Machine-learning estimates, not calculations

Compound; Method; Remark; Work of separation [J/m²]
Pm-3m Sr3BiN(110) on Fm-3m Xe(110); surrogate r²SCAN+rVV10; -; 0.19
film of Ta2O5 (100) on Si2N2O (100); surrogate r²SCAN+rVV10; -; 3.05
R-3m As(0001) on P63/mcm Hf5Ge3(0001); surrogate r²SCAN+rVV10; -; 2.6
P63/mmc Er(10-11) on I4/m Nb4N5(100); surrogate r²SCAN+rVV10; -; 3.81
film of LaZn (110) on Ba3GeO (010); surrogate r²SCAN+rVV10; this method failed a lab check: work of separation; 0.96
Fd-3m NdMg2(100) on P4/nmm BiOCl(001); surrogate r²SCAN+rVV10; this method failed a lab check: work of separation; 1.08
film of TiN (100) on LaCuOSe (100); surrogate r²SCAN+rVV10; this method failed a lab check: work of separation; 1.07
calcite-structured CaCO3 (10−14) covered by Tl (0001); surrogate r²SCAN+rVV10; this method failed a lab check: a work of adhesion's change between two substrates; 0.4
I4/mmm Pt2Si(100) on P4/nmm AgLaOS(102); surrogate r²SCAN+rVV10; this method failed a lab check: work of separation; 1.46
film of PtSn (10-10) on Pd7Se4 (110); surrogate r²SCAN+rVV10; -; 2.01
R-3m Ba3V2O8(01-12) on I-42d CuInSe2(110); surrogate r²SCAN+rVV10; -; 0.78
Tl(0001) on BN(110) (zinc blende structure); surrogate r²SCAN+rVV10; this method failed its lab check; 0.74
Cmcm FeAl6(100) on P4mm PbTiO3(100); surrogate r²SCAN+rVV10; this method failed a lab check: work of separation; 1.56
film of CuAu (110) on cubic GeTe (100); surrogate r²SCAN+rVV10; this method failed a lab check: work of separation; 1.43
film of hexagonal Co (10-11) on BaCl2 (001); surrogate r²SCAN+rVV10; this method failed a lab check: work of separation; 0.7
film of ZrGe (001) on SrMg (110); surrogate r²SCAN+rVV10; -; 1.57